ML-DFT-r2SCAN predicts that Ti<sub>2</sub>Ta<sub>3</sub>Cu<sub>2</sub> (No. 12) has a plasma frequency ω<sub>p</sub> of 3.42 eV.
ML-DFT-r2SCAN predicts that FrAsOF<sub>4</sub> (No. 14) (at 300 K) has an isotopically pure κ<sub>ph</sub> of 0.59 W m-1 K-1.
ML-DFT-r2SCAN predicts that the (110) face of Zr<sub>5</sub>In (No. 123) has a workfunction of 3.96 eV.
ML-DFT-r2SCAN gives the (0001) face of AgBa<sub>4</sub>YIr<sub>2</sub>O<sub>12</sub> (No. 166) an ionization energy of 3.89 eV.
ML-BEEF-vdW, on RPBE's structures predicts that the (0001) face of V<sub>5</sub>Mo<sub>2</sub>Zn<sub>2</sub>C<sub>6</sub> (No. 166) has a ΔE_OH* (BEEF-vdW) of -0.49 eV.
ML-RPBE gives the (111) face of TaPt<sub>3</sub> (No. 221) a DFT (RPBE) adsorption energy for H* of -0.27 eV.
ML-BEEF-vdW, on RPBE's structures predicts that the (301) face of Co<sub>4</sub>Pd<sub>5</sub> (No. 139) has an adsorption energy ΔE_H calculated with the BEEF-vdW functional of -0.31 eV.
ML-DFT-r2SCAN gives PdPt<sub>6</sub>Sb<sub>2</sub> (No. 71) an E<sub>form</sub> of -0.20 eV/atom.
ML-r2SCAN+rVV10 with HSE06 band edges gives the trigonal Ge<sub>2</sub>As<sub>2</sub>Te<sub>5</sub>(0001)/trigonal BaMg<sub>2</sub>As<sub>2</sub>(0001) heterojunction a valence-band edge of Ge<sub>2</sub>As<sub>2</sub>Te<sub>5</sub> above that of BaMg<sub>2</sub>As<sub>2</sub> of -0.20 eV.
ML-DD-RSH-CAM with spin-orbit coupling gives Ga<sub>32</sub>Sb<sub>16</sub>P<sub>15</sub>N (No. 82) an estimated VBM–CBM gap of 1.02 eV.
ML-DFT-r2SCAN gives amorphous Ta47Si36Y11Ti6 oxynitride with 31% N (remark: a learned potential made the glass) an estimated E<sub>g</sub> including tail states of 2.48 eV.
ML-DFT-HSE06 gives Ag on Sr's site in SrAgScSe3 (P21/m) (remark: further charges may be stable) a trap level E<sub>t</sub> − E<sub>v</sub> (0/-) of 0.00 eV.
ML-DFT-HSE06 predicts that Cr<sub>2</sub>Ge<sub>2</sub>O<sub>7</sub> (No. 227) (remark: without LO-TO splitting) has a highest-frequency Γ mode without LO–TO splitting of 841 cm^-1.
ML-r2SCAN+rVV10 predicts that amorphous Ti<sub>0.4</sub>S<sub>0.33</sub>Te<sub>0.27</sub> (remark: a learned potential made the glass) has an energy of formation ΔE<sub>f</sub> of -0.90 eV/atom.
ML-r2SCAN+rVV10 predicts that CaY<sub>2</sub>S<sub>2</sub>Se<sub>2</sub> (No. 10) has a bulk modulus B<sub>0</sub> of 54 GPa.
ML-DFT-r2SCAN predicts that the (111) face of Mg<sub>3</sub>ZnAlGa<sub>7</sub>Te<sub>16</sub> (No. 81) has a surface energy γ of 0.42 J/m2.